Machine-learning estimates, not calculations

face-centered cubic Rh(110)/CsCl-type TiRe(111) interface
functional: ML-estimated r2SCAN+rVV10
W_sep: 6.23 J m-2

Pnma NiSi(001) on I41/a CaWO4(001)
functional: ML-estimated r2SCAN+rVV10
remark: this method failed a lab check: work of separation
W_sep: 0.75 J m-2

cubic TiC(100)/hcp Er(0001) interface
functional: ML-estimated r2SCAN+rVV10
W_sep: 3.04 J m-2

hexagonal Pt2Ge(10-10)/hexagonal PtSn(10-10) interface
functional: ML-estimated r2SCAN+rVV10
W_sep: 2.37 J m-2

orthorhombic HfTe5(010)/hexagonal close-packed Os(0001) interface
functional: ML-estimated r2SCAN+rVV10
W_sep: 1.34 J m-2

L12 ThRh3(110)/orthorhombic K2SO4(100) interface
functional: ML-estimated r2SCAN+rVV10
remark: this method failed a lab check: work of separation
W_sep: 0.66 J m-2

Pm-3m YZn(100) on Fm-3m CdO(100)
functional: ML-estimated r2SCAN+rVV10
remark: this method failed a lab check: work of separation
W_sep: 3.81 J m-2

fcc Cu(100)/hexagonal close-packed Lu(10-11) interface
functional: ML-estimated r2SCAN+rVV10
W_sep: 3.19 J m-2

hexagonal CrSi2(10-10)/zircon-type HfSiO4(101) interface
functional: ML-estimated r2SCAN+rVV10
W_sep: 1.77 J m-2

full-Heusler Co2FeAl(110)/half-Heusler TmNiSb(110) interface
functional: ML-estimated r2SCAN+rVV10
remark: this method failed a lab check: work of separation
W_sep: 2.82 J m-2

cubic La(100)/monoclinic ZnSiO3(110) interface
functional: ML-estimated r2SCAN+rVV10
remark: this method failed a lab check: work of separation
W_sep: 2.16 J m-2

cubic NbO(100)/hexagonal NbN(10-12) interface
functional: ML-estimated r2SCAN+rVV10
W_sep: 4.72 J m-2

Cd(0001) deposited on IrSi(011)
functional: ML-estimated r2SCAN+rVV10
remark: this method has passed no lab check, and failed one on pairs that react
W_sep: 1.71 J m-2

orthorhombic TiSi(210)/cubic TiRu(100) interface
functional: ML-estimated r2SCAN+rVV10
W_sep: 4.05 J m-2

P4/mbm Ta3B2(111) on Im-3m Li(100)
functional: ML-estimated r2SCAN+rVV10
W_sep: 2.39 J m-2

tetragonal CoPt(101)/trigonal Ge2As2Te5(0001) interface
functional: ML-estimated r2SCAN+rVV10
remark: this method failed a lab check: work of separation
W_sep: 1.41 J m-2

α-W(111)/hexagonal NbN(10-10) interface
functional: ML-estimated r2SCAN+rVV10
W_sep: 3.22 J m-2

monoclinic Ta2Se3(10-1)/CrSi2-type TaGe2(10-10) interface
functional: ML-estimated r2SCAN+rVV10
W_sep: 1.39 J m-2

Pnma PtSi(011) on Cmce Ga(001)
functional: ML-estimated r2SCAN+rVV10
W_sep: 1.64 J m-2

Chevrel-phase Mo3Te4(01-12)/orthorhombic Pb3O4(100) interface
functional: ML-estimated r2SCAN+rVV10
remark: this method failed a lab check: work of separation
W_sep: 0.45 J m-2

cubic MgPd(100)/orthorhombic K2S3(010) interface
functional: ML-estimated r2SCAN+rVV10
remark: this method failed a lab check: work of separation
W_sep: 1.55 J m-2

hexagonal NbN(10-10)/cubic Ir(100) interface
functional: ML-estimated r2SCAN+rVV10
W_sep: 3.16 J m-2

body-centered cubic Li(111)/face-centered cubic Ag(111) interface
functional: ML-estimated r2SCAN+rVV10
W_sep: 1.62 J m-2

cubic Co2MnGa(110)/cubic HfRu(111) interface
functional: ML-estimated r2SCAN+rVV10
W_sep: 4.36 J m-2

Pm-3m CoGa(110) on Fm-3m Ir(100)
functional: ML-estimated r2SCAN+rVV10
W_sep: 4.76 J m-2

Cu(111) deposited on Mo-terminated Mo3Si(001)
functional: ML-estimated r2SCAN+rVV10
remark: this method has passed no lab check, and failed one on pairs that react
W_sep: 3.07 J m-2

orthorhombic NiSi(001)/orthorhombic BaZnOS(110) interface
functional: ML-estimated r2SCAN+rVV10
remark: this method failed a lab check: work of separation
W_sep: 1.92 J m-2

orthorhombic Cu2SnTe3(101)/trigonal Sb2Te(0001) interface
functional: ML-estimated r2SCAN+rVV10
W_sep: 0.5 J m-2

CsCl-type TiRe(111)/rutile-type RuO2(100) interface
functional: ML-estimated r2SCAN+rVV10
W_sep: 5.39 J m-2

fluorite-type DyH2(110)/tetragonal CoPt(001) interface
functional: ML-estimated r2SCAN+rVV10
W_sep: 2.73 J m-2

orthorhombic TiSi(110)/cubic pyrochlore Ca2Nb2O7(110) interface
functional: ML-estimated r2SCAN+rVV10
remark: this method failed a lab check: work of separation
W_sep: 1.08 J m-2

tetragonal NiF2(100)/tetragonal SrHCl(001) interface
functional: ML-estimated r2SCAN+rVV10
W_sep: 0.33 J m-2